A fitted model's guesses for known or invented materials (not simulated directly):

ML-r²SCAN run on F₄PdTl(100) surface [C2/c], from the bulk band edges finished: VBM depth below vacuum = 6.04 eV
ML-r²SCAN run on Ba₂O₁₀Sb₂W(001) surface [Pmma], from the bulk band edges finished: VBM depth below vacuum = 6.15 eV
ML-HSE run on NASICON-type CdO₂₄P₆Zr₄(01-12) surface, from the bulk band edges finished: VBM depth below vacuum = 9.51 eV
ML-r²SCAN+U run on CaF₁₂Mg₂Mo₃O₃(100) surface [C2/m], from the bulk band edges finished: VBM depth below vacuum = 6.65 eV